# Output of a DFT surrogate for real and hypothetical materials

We ran ML-r²SCAN on amorphous Sb83O17 oxynitride with 54% N (remark: a learned potential made the glass) and found that its zero-frequency dielectric constant is 24.6. We ran ML-r²SCAN on amorphous 47.9Al2O3–20.2Ta2O5–31.9HfO2 (mol%) (remark: a learned potential made the glass) and found that its zero-frequency dielectric constant is 12.9. We ran ML-r²SCAN on a-Ge20Se37S43 (remark: a learned potential made the glass) and found that its zero-frequency dielectric constant is 6.25. When amorphous In57Zr26Si17 oxide is calculated with ML-r²SCAN (remark: a learned potential made the glass), the zero-frequency dielectric constant is 15.6. When amorphous Zr77Ti16La7 oxide is calculated with ML-r²SCAN (remark: a learned potential made the glass), the zero-frequency dielectric constant is 24.6. We ran ML-r²SCAN on a-Ge19Sb4Se47Te30 (remark: a learned potential made the glass) and found that its zero-frequency dielectric constant is 14.4. We ran ML-r²SCAN on amorphous Si70Y17Ni13 oxynitride with 35% N (remark: a learned potential made the glass) and found that its zero-frequency dielectric constant is 8.9. When a-Si0.49B0.23Al0.22Zr0.06O0.762N0.676 is calculated with ML-r²SCAN (remark: a learned potential made the glass), the zero-frequency dielectric constant is 7.29. When amorphous Ti65Y21Cu14 oxide is calculated with ML-r²SCAN (remark: a learned potential made the glass), the zero-frequency dielectric constant is 26.4. We ran ML-r²SCAN on amorphous 90.8HfO2–7.1SiO2–2Al2O3 (mol%) (remark: a learned potential made the glass) and found that its zero-frequency dielectric constant is 17.4. When amorphous 88.9TeO2–11.1Nb2O5 (mol%) is calculated with ML-r²SCAN (remark: a learned potential made the glass), the zero-frequency dielectric constant is 26.0. We ran ML-r²SCAN on amorphous 23.6Al2O3–19.3Ta2O5–32.9TiO2–24.3ZrO2 (mol%) (remark: a learned potential made the glass) and found that its zero-frequency dielectric constant is 17.5. When a-Ga26Ge19S4Te51 is calculated with ML-r²SCAN (remark: a learned potential made the glass), the zero-frequency dielectric constant is 18.8. We ran ML-r²SCAN on a-Bi0.44Si0.4Zr0.16O1.208N0.381 (remark: a learned potential made the glass) and found that its zero-frequency dielectric constant is 17.7. We ran ML-r²SCAN on amorphous 47GeO2–45TiO2–8HfO2 (mol%) (remark: a learned potential made the glass) and found that its zero-frequency dielectric constant is 13.1. We ran ML-r²SCAN on amorphous 34.6Nb2O5–22.8Al2O3–42.5SnO2 (mol%) (remark: a learned potential made the glass) and found that its zero-frequency dielectric constant is 15.3. We ran ML-r²SCAN on a-Al0.46Si0.37B0.17O1.562N0.082 (remark: a learned potential made the glass) and found that its zero-frequency dielectric constant is 5.68. We ran ML-r²SCAN on amorphous 66.7HfO2–20.7La2O3–12.7Al2O3 (mol%) (remark: a learned potential made the glass) and found that its zero-frequency dielectric constant is 19.3. We ran ML-r²SCAN on amorphous 65.2SiO2–10.5Al2O3–14.4ZnO–9.9HfO2 (mol%) (remark: a learned potential made the glass) and found that its zero-frequency dielectric constant is 6.18. We ran ML-r²SCAN on amorphous 69.5Al2O3–30.5SnO2 (mol%) (remark: a learned potential made the glass) and found that its zero-frequency dielectric constant is 10.0. When a-Si52B48 (mass density 2.467 g cm⁻³) is calculated with ML-r²SCAN (remark: a learned potential made the glass), the zero-frequency dielectric constant is 21.2. We ran ML-r²SCAN on amorphous 81Lu2O3–19Bi2O3 (mol%) (remark: a learned potential made the glass) and found that its zero-frequency dielectric constant is 17.6. We ran ML-r²SCAN on amorphous 65.3Al2O3–19.8ZnO–14.9CaO (mol%) (remark: a learned potential made the glass) and found that its zero-frequency dielectric constant is 9.3. When amorphous Ag86Si7Sn5Hf2 oxide is calculated with ML-r²SCAN (remark: a learned potential made the glass), the zero-frequency dielectric constant is 16.4.